Predictions of a model fitted to DFT (not calculations).

| compound | symmetry | case | theory | remark | result |
|---|---|---|---|---|---|
| Ag(110)–ML Sb₂Te₃ interface | - | - | ML-r2SCAN+rVV10 | - | ideal work of separation (unrelaxed) 0.87 J m-2 |
| amorphous Si66Sc23N11 at 2.530 g/cm³ | - | - | ML-DFT (r2SCAN) | a learned potential made the glass | static dielectric constant ε0 18.9 |
| AlNd₃O₆ (110) surface | Cmc2₁ | - | ML-DFT (r2SCAN) | 4f levels left out | VBM depth below vacuum 5.00 eV |
| Sn₄LaCsS₁₀ | P1̄ | - | ML-r2SCAN+rVV10 | - | incompressibility 31.5 GPa |
| Ag(111)/La₂O₂Se(011̄1) interface | - | - | ML-r2SCAN+rVV10 with HSE06 band edges | this method failed a lab check | Schottky barrier to the conduction band 1.42 eV |
| SiGe(001) with a CaSn₃ overlayer | - | - | ML-r2SCAN with HSE06 band edges | this method failed a lab check | Schottky barrier to the conduction band 0.46 eV |
| body-centered cubic Tc | - | dilute P impurity | ML-DFT (r2SCAN) | - | E_sol relative to the pure solute element -0.48 eV |
| β-Ga₂O₃(001) with an Au₂Pb overlayer | - | - | ML-DFT (r2SCAN) | - | interfacial energy γ 1.20 J m-2 |
| Sb3Be on amorphous Al2O3 | - | - | ML-DFT (r2SCAN) | a learned potential made the glass | work of separation W_sep without relaxation 1.04 J m-2 |
| Sb | Cmce | dilute Si impurity | ML-r2SCAN+rVV10 | - | E_sol relative to the pure solute element 0.67 eV |
| Pt₂Tl₃Mg₄Y₄ | F4̄3m | - | ML-DFT (r2SCAN) | - | elastic shear modulus 34.4 GPa |
| Mg₂LaCa₃ | P4/nmm | - | ML-hybrid DFT (HSE06) | - | estimated E_gap 0.00 eV |
| MgS0.875Se0.125/AlAs0.8125P0.1875 on Ge(110) | - | - | ML-HSE06 with spin–orbit coupling | this method failed a lab check | band offset CBM(AlAs₀.₈₁₂₅P₀.₁₈₇₅) − CBM(MgS₀.₈₇₅Se₀.₁₂₅) -0.24 eV |
| Ga₁₂TiSc₃ | P4/mmm | - | ML-hybrid DFT (HSE06) | - | estimated E_gap 0.00 eV |
| crystalline Zr₃ScN₄ on top of a-HfO₂ | - | - | ML-DFT (r2SCAN) | a learned potential made the glass; this method failed a lab check | effective gate work function φm,eff 3.40 eV |
| LiSbO₃ | P1̄ | - | ML-hybrid DFT (HSE06) | - | ε∞ 3.19 |
| amorphous Hf0.6Y0.4O1.29N0.34 | - | - | ML-r2SCAN+rVV10 | a learned potential made the glass | energy of formation ΔEf -3.34 eV/atom |
| Fe₄CoRhMg₂ | Amm2 | - | ML-DFT (r2SCAN) | - | estimated E_gap 0.00 eV |
| LaOS(201) on a RbI(100) substrate | - | - | ML-r2SCAN+rVV10 with HSE06 band edges | - | band offset VBM(LaOS) − VBM(RbI) 1.79 eV |
| junction between Ga₀.₆₂₅Al₀.₃₇₅As and In₀.₁₂₅Ga₀.₈₇₅As₀.₆₂₅P₀.₃₇₅ (substrate: GaAs(110)) | - | - | ML-HSE06 with spin–orbit coupling | this method failed a lab check | band offset VBM(Al₀.₃₇₅Ga₀.₆₂₅As) − VBM(In₀.₁₂₅Ga₀.₈₇₅As₀.₆₂₅P₀.₃₇₅) -0.07 eV |
| La2IrO6 | P212121 | (100) surface | ML-DFT (r2SCAN) | - | VBM depth below vacuum 4.79 eV |
| amorphous Ga56Y29Mg15 oxynitride with 29% N | - | - | ML-hybrid DFT (HSE06) | a learned potential made the glass | estimated E_gap (incl. tail states) 3.45 eV |
| HgZn₂Rb₄Cs₂O₆ | P1̄ | - | ML-DFT (r2SCAN) | - | average electron effective mass 0.57 m0 |
| Zn₃Ir₂Sr | Cmcm | - | ML-DFT (r2SCAN) | - | elastic shear modulus 34.3 GPa |
| Ba3IrBi2 | C2/c | - | ML-DFT (r2SCAN) | - | Drude plasma energy ħΩ_p 1.44 eV |
| Sr–Sb–P–S glass (21 at.% Sr, 8 at.% Sb, 30 at.% P and 41 at.% S) | - | - | ML-r2SCAN+rVV10 | a learned potential made the glass | energy of formation ΔEf -0.85 eV/atom |
| Al₇LuN₈ | P1 | Al_{N} | ML-hybrid DFT (HSE06) | further charges may be stable | (0/-) defect level above the top of the valence band 3.69 eV |
| Ca₂Si₂Ni₃₀Ge₁₇ | R3m | - | ML-DFT (r2SCAN) | - | incompressibility 159 GPa |
| MgWO4 | Cmmm | - | ML-DFT (r2SCAN) | - | hole effective mass mp* 2.00 m0 |
| VMg₂Ca₄AsO₁₁ | C2/c | - | ML-r2SCAN0 | - | ε(0) 18.6 |
| Ni₂PN₃ (310) surface | Cmc2₁ | - | an ML model of the study of adsorption in HSE06+D4 (starting from r2SCAN+rVV10's structures) | - | HSE06-D4 Ead of S -0.82 eV |
| HfSb2O4S | P4/mmm | (111) surface | ML-RPBE | - | ΔE_CO* (RPBE) -0.28 eV |